Approximate values from a learned model for known or invented materials

Q: What does ML-DFT (r2SCAN) give for YGaO3 [P63cm]?
A: The maximum longitudinal piezoelectric modulus e is 0.13 C/m².

Task: estimate the ML-DFT (r2SCAN) result for YSc(PO4)2 [I-4m2, no. 119].
Answer: maximum longitudinal piezoelectric modulus e 0.17 C/m²

Task: estimate the ML-DFT (r2SCAN) result for Ag2SiTe2Se [Cmc2_1, no. 36].
Answer: maximum longitudinal piezoelectric modulus e 0.21 C/m²

Task: estimate the ML-DFT (r2SCAN) result for AuNbWO6 [P-42_1m, no. 113].
Answer: maximum longitudinal piezoelectric modulus e 0.83 C/m²

Q: What does ML-r2SCAN+rVV10 and r2SCAN give for ordered RbAlS0.5Se1.5 [C2, no. 5]?
A: The maximum longitudinal piezoelectric modulus e is 0.22 C/m².

Task: estimate the ML-r2SCAN+U and HSE06 result for Ca2VOF6 [Cc, no. 9].
Answer: maximum longitudinal piezoelectric modulus e 0.43 C/m²

Q: What does ML-r2SCAN+rVV10 and r2SCAN give for ordered ZnS0.5Se0.5 [I-42d, no. 122]?
A: The maximum longitudinal piezoelectric modulus e is 0.06 C/m².

Task: estimate the ML-r2SCAN+rVV10 and r2SCAN result for SbH4Be2(BO3)F2 [R3, no. 146].
Answer: maximum longitudinal piezoelectric modulus e 0.30 C/m²

Task: estimate the ML-DFT (r2SCAN) result for Ba4As2S [I-42d].
Answer: maximum longitudinal piezoelectric modulus e 0.20 C/m²

Task: estimate the ML-DFT (r2SCAN) result for Na2CdSi2S6 [Cc].
Answer: maximum longitudinal piezoelectric modulus e 0.38 C/m²

Task: estimate the ML-r2SCAN+rVV10 and r2SCAN result for Cu2AlBS4 [I-4, no. 82].
Answer: maximum longitudinal piezoelectric modulus e 0.17 C/m²

Task: estimate the ML-DFT (r2SCAN) result for cubic ZrMo2O8 [P2_13, no. 198].
Answer: maximum longitudinal piezoelectric modulus e 0.19 C/m²